compound & functional & remark & effective work function (EWF) [eV] \\
\hline
crystalline Nb$_{3}$WC$_{4}$ on a-HfSiO$_{4}$, interfacial oxygen 7 nm⁻² & ML-r²SCAN & a learned potential made the glass; this method failed a lab check & 4.65 \\
crystalline WZrN$_{2}$ on a-ZrO$_{2}$, interfacial oxygen 7 nm⁻² & ML-r²SCAN & a learned potential made the glass; this method failed a lab check & 4.42 \\
MgMo on a-ZrO$_{2}$, interfacial oxygen 2 nm⁻² & ML-r²SCAN & a learned potential made the glass; this method failed a lab check & 3.57 \\
Mo3La on amorphous Al2O3 & ML-r²SCAN & a learned potential made the glass; this method failed a lab check & 3.44 \\
NbTa on amorphous Al2O3 & ML-r²SCAN & a learned potential made the glass; this method failed a lab check & 3.86 \\
RuRh on amorphous ZrO2 & ML-r²SCAN & a learned potential made the glass; this method failed a lab check & 4.61 \\
HfLa on a-Al$_{2}$O$_{3}$, interfacial oxygen 7 nm⁻² & ML-r²SCAN & a learned potential made the glass; this method failed a lab check & 3.12 \\
Mo$_{3}$Ag on a-ZrO$_{2}$ & ML-r²SCAN & a learned potential made the glass; this method failed a lab check & 3.98 \\
IrSc on a-HfO$_{2}$ & ML-r²SCAN & a learned potential made the glass; this method failed a lab check & 3.62 \\
Tl$_{3}$Ni on a-SiO$_{2}$ & ML-r²SCAN & a learned potential made the glass; this method failed a lab check & 3.73 \\
crystalline CdTi on a-Al$_{2}$O$_{3}$, interfacial oxygen 2 nm⁻² & ML-r²SCAN & a learned potential made the glass; this method failed a lab check & 3.82 \\
Fe3Ba on amorphous ZrO2 & ML-r²SCAN & a learned potential made the glass; this method failed a lab check & 3.56 \\
crystalline Nb$_{3}$VN$_{4}$ on a-HfSiO$_{4}$ & ML-r²SCAN & a learned potential made the glass; this method failed a lab check & 4.04 \\
crystalline NiN on a-Al$_{2}$O$_{3}$ & ML-r²SCAN & a learned potential made the glass; this method failed a lab check & 4.39 \\
CaY on a-Al$_{2}$O$_{3}$ & ML-r²SCAN & a learned potential made the glass; this method failed a lab check & 3.28 \\
crystalline Pt$_{3}$Nb on a-HfO$_{2}$ & ML-r²SCAN & a learned potential made the glass; this method failed a lab check & 4.68 \\
crystalline Zr3Nb on amorphous ZrO2 with 2 O/nm² between them & ML-r²SCAN & a learned potential made the glass; this method failed a lab check & 3.57 \\
La$_{3}$Ir on a-HfSiO$_{4}$ & ML-r²SCAN & a learned potential made the glass; this method failed a lab check & 3.70 \\
In$_{3}$Ni on a-HfSiO$_{4}$ & ML-r²SCAN & a learned potential made the glass; this method failed a lab check & 4.25 \\
GaPb on a-HfSiO$_{4}$ & ML-r²SCAN & a learned potential made the glass; this method failed a lab check & 4.27 \\
crystalline Ti3Mo on amorphous Al2O3 with 7 O/nm² between them & ML-r²SCAN & a learned potential made the glass; this method failed a lab check & 3.65 \\
TiMo on a-ZrO$_{2}$ & ML-r²SCAN & a learned potential made the glass; this method failed a lab check & 3.83 \\
Ca$_{3}$Ni on a-ZrO$_{2}$ & ML-r²SCAN & a learned potential made the glass; this method failed a lab check & 3.55 \\
Lu$_{3}$Mo on a-Al$_{2}$O$_{3}$ & ML-r²SCAN & a learned potential made the glass; this method failed a lab check & 3.38 \\